These calculated values have been blurred a little, so none is exact

When a defect pair of aluminum substituting for silicon and tin substituting for silicon in α-quartz SiO2 is calculated with approximate HSE06, the transition level ε(+1/0) measured from the VBM is 0.18 eV.
When a defect pair of gallium substituting for magnesium and titanium substituting for magnesium in cubic MgO (Fm-3m) is calculated with approximate HSE06, the transition level ε(+1/−1) measured from the VBM is 5.59 eV.